Approximate values from a learned model (not first-principles results):

crystal & method & remark & static dielectric constant \\
\hline
amorphous Zn–W–Si–O (18.1 at.% Zn, 9.7 at.% W, 8.3 at.% Si and 63.9 at.% O) & ML-r²SCAN & a learned potential made the glass & 9.4 \\
amorphous FeSbSe (atomic ratio Fe:Sb:Se = 16:9:75) & ML-r²SCAN & a learned potential made the glass & 13.9 \\
amorphous Fe48W23H22O7 at 1.943 g/cm³ & ML-r²SCAN & a learned potential made the glass & 14.2 \\
amorphous Zr–La–Ba–O (25.9 at.% Zr, 6 at.% La, 3.6 at.% Ba and 64.5 at.% O) & ML-r²SCAN & a learned potential made the glass & 22.4 \\
amorphous Ta–Ti–Si–Nb–O (19.8 at.% Ta, 4.1 at.% Ti, 3 at.% Si, 2.7 at.% Nb and 70.4 at.% O) & ML-r²SCAN & a learned potential made the glass & 17.8 \\
amorphous Pb–Ga–O (36.4 at.% Pb, 10.9 at.% Ga and 52.7 at.% O) & ML-r²SCAN & a learned potential made the glass & 18.3 \\
amorphous Si61Ge22Zr17 oxide & ML-r²SCAN & a learned potential made the glass & 5.65 \\
amorphous In–Sn–Mg–Ga–O (26.5 at.% In, 9.2 at.% Sn, 1.5 at.% Mg, 1.2 at.% Ga and 61.5 at.% O) & ML-r²SCAN & a learned potential made the glass & 15.6 \\
amorphous Ge–Y–La–O–N (30 at.% Ge, 5.1 at.% Y, 3.9 at.% La, 36 at.% O and 25 at.% N) & ML-r²SCAN & a learned potential made the glass & 13.3 \\
amorphous Hf–Si–Y–O (16.4 at.% Hf, 13.3 at.% Si, 4.4 at.% Y and 65.9 at.% O) & ML-r²SCAN & a learned potential made the glass & 11.7 \\
amorphous Ta–Al–O (26.5 at.% Ta, 2.9 at.% Al and 70.6 at.% O) & ML-r²SCAN & a learned potential made the glass & 17.0 \\
amorphous Al75Hf19Sb6 oxynitride with 50% N & ML-r²SCAN & a learned potential made the glass & 13.1 \\
amorphous Si–Y–O–N (28.4 at.% Si, 11.6 at.% Y, 31.2 at.% O and 28.8 at.% N) & ML-r²SCAN & a learned potential made the glass & 10.7 \\
amorphous Sn51In28Zr21 oxide & ML-r²SCAN & a learned potential made the glass & 16.5 \\
amorphous Ta–Lu–Ga–O (21.6 at.% Ta, 4.7 at.% Lu, 5 at.% Ga and 68.7 at.% O) & ML-r²SCAN & a learned potential made the glass & 16.0 \\
amorphous P35Al33Na32 oxide & ML-r²SCAN & a learned potential made the glass & 5.86 \\
amorphous Al–La–Si–O (16.7 at.% Al, 11.4 at.% La, 9.9 at.% Si and 62 at.% O) & ML-r²SCAN & a learned potential made the glass & 11.8 \\
amorphous Si–Al–Ca–O (23.2 at.% Si, 8.3 at.% Al, 4.7 at.% Ca and 63.7 at.% O) & ML-r²SCAN & a learned potential made the glass & 5.66 \\
amorphous In–Si–Hf–O (16.6 at.% In, 13 at.% Si, 6.5 at.% Hf and 63.9 at.% O) & ML-r²SCAN & a learned potential made the glass & 11.5 \\
amorphous Si–Ta–O (17.1 at.% Si, 14 at.% Ta and 69 at.% O) & ML-r²SCAN & a learned potential made the glass & 8.3 \\
amorphous Al–Y–O (36.8 at.% Al, 3.2 at.% Y and 60 at.% O) & ML-r²SCAN & a learned potential made the glass & 9.3 \\
amorphous YCoH (atomic ratio Y:Co:H = 59:4:37, ρ = 2.213 g/cm³) & ML-r²SCAN & a learned potential made the glass & 15.3 \\
amorphous Y86Ti10Gd4 oxide & ML-r²SCAN & a learned potential made the glass & 19.0 \\
amorphous Ba–La–Si–O (26.1 at.% Ba, 13.3 at.% La, 4.9 at.% Si and 55.8 at.% O) & ML-r²SCAN & a learned potential made the glass & 18.6 \\
amorphous YNH (atomic ratio Y:N:H = 31:48:21, ρ = 2.744 g/cm³) & ML-r²SCAN & a learned potential made the glass & 16.9 \\
amorphous InH (atomic ratio In:H = 61:39, ρ = 1.873 g/cm³) & ML-r²SCAN & a learned potential made the glass & 18.5 \\
amorphous Ti–Sn–Al–O (24.8 at.% Ti, 7.7 at.% Sn, 1 at.% Al and 66.5 at.% O) & ML-r²SCAN & a learned potential made the glass & 24.5 \\
amorphous Hf–La–Zr–Si–O (20.7 at.% Hf, 7.3 at.% La, 3.5 at.% Zr, 3.1 at.% Si and 65.5 at.% O) & ML-r²SCAN & a learned potential made the glass & 19.3 \\
amorphous In73Ga22Fe5 oxide & ML-r²SCAN & a learned potential made the glass & 15.3 \\
amorphous Hf–Al–Zr–O (26.2 at.% Hf, 6.9 at.% Al, 1.4 at.% Zr and 65.5 at.% O) & ML-r²SCAN & a learned potential made the glass & 17.5 \\
amorphous Si–K–O–N (32.7 at.% Si, 5.3 at.% K, 49.6 at.% O and 12.4 at.% N) & ML-r²SCAN & a learned potential made the glass & 5.43 \\
amorphous YAsSb (atomic ratio Y:As:Sb = 26:3:71) & ML-r²SCAN & a learned potential made the glass & 25.8 \\